Estimated by a model fitted to DFT

c-In2O3, Be substituting for In next to interstitial Li by estimated HSE06 (remark: shallow levels aren't counted) → transition level above valence band (+1/0) 0.73 eV
wurtzite GaN, Al on Ga's site next to Na on Ga's site by ML-HSE06 (remark: shallow levels aren't counted) → ε(-1/-2) referenced to the valence band edge 1.13 eV
alpha-quartz SiO2, nearest-neighbor pair of a fluorine interstitial and a vacancy on the oxygen site by estimated HSE06 (remark: shallow levels aren't counted) → position of the +1/-1 level above the VBM 4.61 eV
4H-SiC, interstitial F next to interstitial Ni by ML-predicted HSE06 (remark: shallow levels aren't counted) → transition level above valence band (+2/+1) 0.26 eV
beta-Si3N4, P_Si-Mn_i complex by ML-estimated HSE06 (remark: shallow levels aren't counted) → transition level above valence band (-2/-3) 5.39 eV
crystalline InGaZnO4, with Ga and Zn ordered in rows, substitutional Mg on the In site immediately neighbouring Zr on the Ga sublattice by surrogate HSE06 (remark: shallow levels aren't counted) → ε(+1/0) above the valence band maximum 0.17 eV
anatase TiO2 [I41/amd], one Al atom in place of a host Ti atom immediately neighbouring substitutional Si on the O site by estimated HSE06 (remark: shallow levels aren't counted) → +1/-1 level, VBM-referenced 3.23 eV
diamond-cubic Ge [Fd-3m], one La atom in place of a host Ge atom next to S at a site normally held by Ge by surrogate HSE06 (remark: shallow levels aren't counted) → transition level above valence band (0/-1) 0.59 eV
rutile GeO2, Be_Ge substitution next to a K atom occupying a Ge site by surrogate HSE06 (remark: shallow levels aren't counted) → transition level above valence band (+2/+1) 0 eV
monoclinic HfO2, nearest-neighbour configuration of As occupying one O site and substitutional Sc on the Hf site by surrogate HSE06 (remark: shallow levels aren't counted) → +6/+4 level, VBM-referenced 1.11 eV
Hf0.5Zr0.5O2 in hafnia's polar orthorhombic form, with Hf and Zr in alternate (001) planes, nearest-neighbour pair of the Cu interstitial and the C_O substitutional defect by estimated HSE06 (remark: shallow levels aren't counted) → ε(+1/-1) referenced to the valence band edge 2.85 eV
c-Si, complex of Ag replacing a Si atom and Ag replacing a Si atom by ML-predicted HSE06 (remark: shallow levels aren't counted) → transition level above valence band (0/-1) 0.68 eV